{"formula": "amorphous SiO2 covered by Ag3Sb", "xc": "ML-r2SCAN", "remark": "a learned potential made the glass; this method failed a lab check", "effective workfunction Φ_eff [eV]": 4.17}